Estimated by a model fitted to DFT

At the ML-HSE06 level, the Mg_W-Mo_W pair in 2H-WSe2 (space group P63/mmc) (remark: shallow levels aren't counted) shows a -1/-2 thermodynamic level (from VBM) of 0.72 eV.

According to ML-HSE06, the 1NN complex of the C_i defect with Mg substituting for La in hexagonal La2O3 (space group P-3m1) (remark: shallow levels aren't counted) has a (+3/+1) level measured from the valence band maximum of 3.04 eV.

According to ML-predicted HSE06, the Se_C-F_i complex in diamond (C) (remark: shallow levels aren't counted) has a ε(0/-1) above the valence band maximum of 4.43 eV.

According to surrogate HSE06, vanadium in an interstitial position next to a substitutional C impurity at the O site in ferroelectric orthorhombic HfO2 (remark: shallow levels aren't counted) has a (-/0) defect level above the top of the valence band of 3.85 eV.

According to estimated HSE06, the Al_Si-K_Si pair in quartz (SiO2) (space group P3221) (remark: shallow levels aren't counted) has a location of ε(-1/-2) above the valence band edge of 2.76 eV.

At the estimated HSE06 level, O in place of one Si atom next to Sb on the C site in 4H-SiC (remark: shallow levels aren't counted) shows a +3/+2 level relative to the VBM of 0.02 eV.

At the surrogate HSE06 level, Cl on N's site next to interstitial Co in wurtzite AlN (space group P63mc) (remark: shallow levels aren't counted) shows a +1/0 level, VBM-referenced of 5.09 eV.

At the ML-estimated HSE06 level, Al substituting for Si paired with a missing Si atom in diamond cubic Si (space group Fd-3m) (remark: shallow levels aren't counted) shows a ε(+1/0) − E_V of 0.21 eV.

According to ML-HSE06, the Si-on-O substitution directly beside a single Ga atom replacing Zn in wurtzite ZnO (remark: shallow levels aren't counted) has a thermodynamic charge transition level (+3/+1) from the valence band of 0.38 eV.

According to estimated HSE06, Ta occupying one La site with the Sr-on-La substitution as its nearest neighbour in rhombohedral perovskite LaAlO3 (remark: shallow levels aren't counted) has a transition level above valence band (+2/+1) of 0.08 eV.

At the ML-predicted HSE06 level, a nearest-neighbor pair of phosphorus in place of one oxygen atom and gallium on the oxygen site in Si2N2O (space group Cmc21) (remark: shallow levels aren't counted) shows a transition level for 0/-1 relative to the VBM of 3.41 eV.

According to ML-predicted HSE06, Ge substituting for Si next to a Mg atom occupying a Si site in HfSiO4 (space group I41/amd) (remark: shallow levels aren't counted) has a location of ε(-2/-4) above the valence band edge of 6.47 eV.

According to ML-HSE06, a complex of tungsten replacing a cerium atom and substitutional zinc on the cerium sublattice in ceria (CeO2) (remark: shallow levels aren't counted) has a transition level above valence band (+3/+2) of 0.42 eV.

At the estimated HSE06 level, the nearest-neighbour configuration of In on the W sublattice and a single W vacancy in 2H-WS2 (space group P63/mmc) (remark: shallow levels aren't counted) shows a transition level above valence band (-1/-2) of 0.55 eV.

According to surrogate HSE06, Hf at a B site paired with Zr on the B site in bulk hexagonal BN (remark: shallow levels aren't counted) has a E(+1/0) − E_VBM of 3.26 eV.

According to ML-estimated HSE06, tellurium at an oxygen site next to a vacant tin site in rutile SnO2 (remark: shallow levels aren't counted) has a position of the +5/+3 level above the VBM of 0.73 eV.